Machine-learning estimates, not calculations

crystal & space group & case & method & result \\
\hline
Si2N2O & Cmc21 & single Te atom replacing N with Al on the Si sublattice as its nearest neighbour & ML-predicted HSE06 & binding energy (positive if they attract) (Fermi level at the valence band's top) 2.04 eV \\
alpha-quartz SiO2 & P3221 & Sn on Si's site next to Te on O's site & ML-predicted HSE06 & charge-conserving binding energy for Sn_Si(0) + Te_O(+2) + h⁺ → Sn_Si–Te_O(+3) 1.96 eV \\